Properties predicted by machine learning for real and hypothetical materials

Calculations on Cs6Cd6Te5Se4 (Cmmm, #65) with ML-DFT (r2SCAN) yield a compression modulus of 18.5 GPa.
Calculations on orthorhombic Na2PtO2(011) on top of trigonal SiO2(10-11), lattice match 2 with ML-r²SCAN+rVV10 with HSE06 band edges yield a valence band discontinuity ΔEv (positive if higher in the film) of 4.50 eV.
With ML-r²SCAN+rVV10 with HSE06 band edges, we obtain for the face-centered cubic Au(111)/orthorhombic BaAu2P4(001) interface (remark: this method failed a lab check) a φBn of 0.47 eV.
Calculations on CuPd(110) on HfO2(101) (tetragonal zirconia structure) with ML-r²SCAN+rVV10 with HSE06 band edges yield a φBn of 2.70 eV.
With ML-r²SCAN+rVV10, we obtain for Pb8H8N18O8 (P-1, #2) an estimated band gap of 2.01 eV.
With ML-r²SCAN+rVV10 with HSE06 band edges, we obtain for the B2 TmTl(110)/rhombohedral BiAlO3(11-20) interface (remark: this method failed a lab check; 4f levels left out) a φBn of 0.51 eV.
Calculations on Sb on Si's site in CaMgSi (Pnma) with ML-r²SCAN with HSE06 band edges (remark: further charges may be stable) yield a (+1/0) charge transition level above the VBM of 0.27 eV.
Calculations on the P2TaAl(3 3 1) surface (Fm-3m, #225) with ML-DFT (r2SCAN) yield a surface energy γ of 0.47 J/m2.
Calculations on PaTiO4F (C2/m, #12) with ML-hybrid DFT (HSE06) yield an estimated band gap of 4.67 eV.
Calculations on MnGa2S4 (I-42m, #121) with ML-r²SCAN and r²SCAN+rVV10 yield a high-frequency relative permittivity of 5.55.
With ML-DFT (r2SCAN), we obtain for Rh4AuCu5 (P4/mmm, #123) a compression modulus of 196 GPa.
With an ML model of a dielectric-dependent hybrid + spin-orbit coupling, we obtain for PbTiO3/La0.5Y0.5Al0.75Sc0.25O3 on LaAlO3(001) (remark: this method failed a lab check) a conduction band discontinuity ΔEc (positive if higher in the second layer) of 3.11 eV.
Calculations on tetragonal MgF2(110) on top of columbite-type CaNb2O6(010) with ML-r²SCAN+rVV10 with HSE06 band edges yield a valence band discontinuity ΔEv (positive if higher in the film) of -1.98 eV.
Calculations on Hf5VSb2 (I4/mcm) with ML-r²SCAN+rVV10 yield a shear modulus of elasticity of 62 GPa.
Calculations on P4132 Nb3Al2C(100) on F-43m ZnS(110) with ML-r²SCAN+rVV10 with HSE06 band edges (remark: this method failed a lab check) yield a φBn of 1.35 eV.
Calculations on the Fe2O3(1 0 0) surface (Ia-3, #206) with ML-DFT (r2SCAN) yield an ionisation energy of 5.49 eV.
With ML-DFT (r2SCAN), we obtain for Y and Mo on each other's sites in MoY12 (Im-3, #204) (charge: 0) a defect formation energy E_form of a closely spaced antisite pair of 1.48 eV.
With ML-DFT (r2SCAN), we obtain for the (001) surface of Sr2CdTeO6 (I4/m) (from the bulk band edges) an ionisation energy of 4.59 eV.
With ML-DFT (r2SCAN), we obtain for the CoAl4Ge(0 0 1) surface (I4/mcm, #140) a vacuum work function of 4.52 eV.
Calculations on Al0.54Si0.42La0.04O1.352N0.239 glass with ML-DFT (r2SCAN) (remark: a learned potential made the glass) yield a per-atom formation energy of -2.74 eV atom⁻¹.
Calculations on an O-site vacancy in Lu5GaO9 (P-1, #2) with ML-DD-RSH-CAM (remark: further charges may be stable) yield a (+1/0) charge transition level above the VBM of 4.80 eV.
Calculations on NiAl(110) on GeO2(110) (rutile structure) with ML-r²SCAN+rVV10 with HSE06 band edges yield a φBn of 0.68 eV.
Calculations on the NaGaS2(2 0 1) surface (Pna21, #33) (from the bulk band edges) with ML-DFT (r2SCAN) yield an ionisation energy of 6.18 eV.
With ML-DFT (r2SCAN), we obtain for NaInSb4 (Pnma, #62) a shear modulus of elasticity of 12.7 GPa.